compound & functional & mass density (ρ) [g/cm3] \\
\hline
(SiO$_2$)$_{0.61}$(Ta$_2$O$_5$)$_{0.22}$(TiO$_2$)$_{0.171}$ glass & an ML model of a learned potential & 4.06 \\
amorphous As95Ta5 oxide & an ML model of a learned potential & 3.76 \\
Ga$_{27}$Ge$_{37}$Te$_{28}$Se$_8$ glass & an ML model of a learned potential & 5.01 \\
Ga$_6$Ge$_{18}$Se$_{27}$S$_{49}$ glass & an ML model of a learned potential & 3.04 \\
Ge$_5$Te$_{78}$Se$_{14}$S$_3$ glass & an ML model of a learned potential & 5.45 \\
Ga$_{19}$Ge$_{37}$Te$_{44}$ glass & an ML model of a learned potential & 5.17 \\
(Al$_2$O$_3$)$_{0.536}$(MgO)$_{0.288}$(Ta$_2$O$_5$)$_{0.064}$(TiO$_2$)$_{0.112}$ glass & an ML model of a learned potential & 3.58 \\
Si$_{16}$Se$_{19}$S$_{65}$ glass & an ML model of a learned potential & 2.19 \\
Si$_{0.55}$Al$_{0.29}$Y$_{0.1}$Ti$_{0.06}$O$_{1.14}$N$_{0.443}$ glass & an ML model of a learned potential & 3.02 \\
(La$_2$O$_3$)$_{0.366}$(SiO$_2$)$_{0.473}$(Ta$_2$O$_5$)$_{0.16}$ glass & an ML model of a learned potential & 5.63 \\
amorphous Sb25Ge19S43Se13 & an ML model of a learned potential & 3.98 \\
(TeO$_2$)$_{0.547}$(SrO)$_{0.335}$(Sc$_2$O$_3$)$_{0.117}$ glass & an ML model of a learned potential & 4.47 \\
(Al$_2$O$_3$)$_{0.385}$(SiO$_2$)$_{0.462}$(Sc$_2$O$_3$)$_{0.154}$ glass & an ML model of a learned potential & 2.84 \\
Ga$_{15}$Ge$_{23}$Si$_9$Te$_{53}$ glass & an ML model of a learned potential & 4.99 \\
amorphous Si65Ta23La12 oxide & an ML model of a learned potential & 3.86 \\
Ge$_8$As$_{29}$Se$_{63}$ glass & an ML model of a learned potential & 4.14 \\